Surrogate-model predictions

cubic V3Si(100) on cubic MgSe2(100) by ML-predicted r²SCAN+rVV10 (remark: this method failed a lab check: work of separation) => interfacial work of separation 3.28 J/m^2
tetragonal Mo5Ge3(110) on hexagonal Ho(0001) by ML-predicted r²SCAN+rVV10 => interfacial work of separation 3.54 J/m^2
tetragonal NbAs(001) on tetragonal CuAu(101) by ML-predicted r²SCAN+rVV10 => interfacial work of separation 3.65 J/m^2
hexagonal MnBi(10-10) on hexagonal Sc2O2S(0001) by ML-predicted r²SCAN+rVV10 (remark: this method failed a lab check: work of separation) => interfacial work of separation 0.25 J/m^2
trigonal ZrS2(0001) on orthorhombic SrZnO2(101) by ML-predicted r²SCAN+rVV10 => interfacial work of separation 0.52 J/m^2
WB(110)–Al(001) interface by ML-predicted r²SCAN+rVV10 (remark: this method has passed no lab check, and failed one on pairs that react) => interfacial work of separation 2.87 J/m^2
CuAu-type NbIr(101) on hexagonal Na3As(0001) by ML-predicted r²SCAN+rVV10 (remark: this method failed a lab check: work of separation) => interfacial work of separation 1.28 J/m^2
P42/m La2Pd2O5(100) on Fm-3m CaF2(111) by ML-predicted r²SCAN+rVV10 => interfacial work of separation 0.68 J/m^2
B3 AlSb(111)B on trigonal BaMg2As2(0001) by ML-predicted r²SCAN+rVV10 => interfacial work of separation 1.05 J/m^2
FeB-type ZrGe(001) on hexagonal Tm(10-11) by ML-predicted r²SCAN+rVV10 => interfacial work of separation 2.67 J/m^2
cubic ZrC(100) on rhombohedral KNdTe2(10-14) by ML-predicted r²SCAN+rVV10 (remark: this method failed a lab check: work of separation) => interfacial work of separation 0.69 J/m^2
antifluorite Ir2P(110) on tetragonal PrSF(001) by ML-predicted r²SCAN+rVV10 (remark: this method failed a lab check: work of separation) => interfacial work of separation 1.44 J/m^2
Fm-3m Ag(100) on I4/mmm Sr3Ti2O7(001) by ML-predicted r²SCAN+rVV10 (remark: this method failed a lab check: work of separation) => interfacial work of separation 0.72 J/m^2
orthorhombic NiGe(101) on rhombohedral KHoS2(10-14) by ML-predicted r²SCAN+rVV10 (remark: this method failed a lab check: work of separation) => interfacial work of separation 1.1 J/m^2
anti-ThCr2Si2-type Gd2BiO2(001) on tetragonal CaHI(001) by ML-predicted r²SCAN+rVV10 (remark: this method failed a lab check: work of separation) => interfacial work of separation 0.78 J/m^2
I-42m Cu2ZnSiTe4(110) on Pnma BaCeO3(010) by ML-predicted r²SCAN+rVV10 => interfacial work of separation 0.7 J/m^2
R-3c AlF3(10-14) on Fd-3m C(110) by ML-predicted r²SCAN+rVV10 => interfacial work of separation 0.32 J/m^2
hexagonal Ru2B3(10-10) on hexagonal LaGa2(10-11) by ML-predicted r²SCAN+rVV10 => interfacial work of separation 3 J/m^2
hexagonal C(0001) on orthorhombic SrV2O6(100) by ML-predicted r²SCAN+rVV10 (remark: this method failed a lab check: work of separation) => interfacial work of separation 0.29 J/m^2
cubic BaO(100) on orthorhombic GeF2(100) by ML-predicted r²SCAN+rVV10 => interfacial work of separation 0.94 J/m^2
rhombohedral SbI3(10-11) on scheelite-type CaWO4(001) by ML-predicted r²SCAN+rVV10 => interfacial work of separation 0.3 J/m^2
monoclinic NdS2(010) on rhombohedral Ba2NF(10-14) by ML-predicted r²SCAN+rVV10 => interfacial work of separation 1.19 J/m^2
monoclinic As2Se3(010) on tetragonal AlInAs2(100) [zincblende (110)] by ML-predicted r²SCAN+rVV10 => interfacial work of separation 0.47 J/m^2
B2 ThTe(110) on tetragonal SnO2(100) by ML-predicted r²SCAN+rVV10 (remark: this method failed a lab check: work of separation) => interfacial work of separation 3.2 J/m^2
tetragonal Nb5Si3(101) on tetragonal Nb5Te4(100) by ML-predicted r²SCAN+rVV10 => interfacial work of separation 1.72 J/m^2
hexagonal Be(0001) on layered perovskite Ca3Ti2O7(100) by ML-predicted r²SCAN+rVV10 (remark: this method failed a lab check: work of separation) => interfacial work of separation 1.27 J/m^2
γ-Ni(111) on MgCu2-type YNi2(111) by ML-predicted r²SCAN+rVV10 => interfacial work of separation 3.68 J/m^2
orthorhombic V2B3(010) on cubic CrN(100) by ML-predicted r²SCAN+rVV10 (remark: this method failed a lab check: work of separation) => interfacial work of separation 4.47 J/m^2
P-6m2 WN(10-10) on P63/mmc VP(10-10) by ML-predicted r²SCAN+rVV10 => interfacial work of separation 0.57 J/m^2
rhombohedral Bi(01-12) on hexagonal Zn(0001) by ML-predicted r²SCAN+rVV10 => interfacial work of separation 0.8 J/m^2
hexagonal Nb2AlC(10-10) on orthorhombic CaSO4(100) by ML-predicted r²SCAN+rVV10 (remark: this method failed a lab check: work of separation) => interfacial work of separation 0.49 J/m^2
Fm-3m Au(111) on P-31c Ti3O(0001) by ML-predicted r²SCAN+rVV10 => interfacial work of separation 4.74 J/m^2